Approximate values from a learned model for materials that may not exist (not simulated directly):

Crystal & Space group & Functional & Interband ε2 (2 eV) \\
\hline
LaNi$_{2}$TiGe & P4/nmm, no. 129 & ML-r2SCAN & 19 \\
SrSi$_{2}$ & P6$_{3}$mc, no. 186 & ML-r2SCAN & 12 \\